Surrogate-model predictions

tetragonal pentamolybdenum trisilicide (101)/orthorhombic distrontium germanide (100) interface; estimated r2SCAN+rVV10 (remark: this method failed a lab check: work of separation); work of separation W_sep 1.88 J/m2
cubic Nb3Pt(110)/orthorhombic Cs2P3(001) interface; estimated r2SCAN+rVV10 (remark: this method failed a lab check: work of separation); work of separation W_sep 0.63 J/m2
tetragonal titanium trialuminide (101)/hexagonal aluminum nitride (11-20) interface; estimated r2SCAN+rVV10 (remark: this method failed a lab check: work of separation); work of separation W_sep 2.55 J/m2
Pm-3m SrHg(111) on P63/mmc LiNbO2(0001); estimated r2SCAN+rVV10 (remark: this method failed a lab check: work of separation); work of separation W_sep 1.21 J/m2